Calculated results with some random noise added

With approximate HSE06, we obtain for one Al atom in place of a host Hf atom adjacent to the F-on-O substitution in polar orthorhombic HfO2 a ε(+1/0) above the valence band maximum of 0.42 eV.
With approximate HSE06, we obtain for interstitial C next to interstitial C in C (Fd-3m) a +1/0 thermodynamic level below the CBM of 4.51 eV.
With approximate HSE06, we obtain for Hf on Al's site next to a vacancy of O in α-Al2O3 (R-3c) a charge-conserving binding energy for Hf_Al(+1) + v_O(+2) → Hf_Al–v_O(+3) of -1.39 eV.
With approximate HSE06, we obtain for one Cl atom in place of a host C atom with the Si vacancy as its nearest neighbour in 4H-SiC (remark: v_Si can rearrange into a lower defect) a pair binding energy at total charge +1 of 5.66 eV.
Calculations on a single P atom replacing Si paired with a single F interstitial at nearest-neighbour distance in low quartz (SiO2) with approximate HSE06 (remark: P_Si–F_i(0) is lower with its parts further apart; the host may rearrange around P_Si–F_i(-2)) yield a thermodynamic 0/-2 level above the valence band of 6.51 eV.
Calculations on chlorine in place of one sulfur atom beside chlorine replacing a sulfur atom in 2H-MoS2 (P63/mmc) with approximate HSE06 (remark: at or just beyond a band edge in HSE06) yield a depth of the 0/-1 level below the CBM of 0.07 eV.
Calculations on Si occupying one Ga site next to Si on the Ga sublattice in In0.5Ga0.5As, with In and Ga in alternate (001) planes (the real alloy is mostly random) with approximate HSE06 (remark: Si_Ga–Si_Ga(+2) can rearrange into a lower defect) yield an association energy for Si_Ga(+1) + Si_Ga(+1) → Si_Ga–Si_Ga(+2) of -0.47 eV.
Calculations on a complex of an O atom occupying an As site and Si in place of one Ga atom in zinc-blende GaAs with approximate HSE06 yield a +2/0 level, VBM-referenced of 1.1 eV.